Estimates for ideal, clean interfaces

Compound, Method, Remark, Work of separation [J/m²]
orthorhombic NbB(010)/trigonal GeO2(10-11) interface, ML-estimated r²SCAN+rVV10, this method failed a lab check: work of separation, 3.4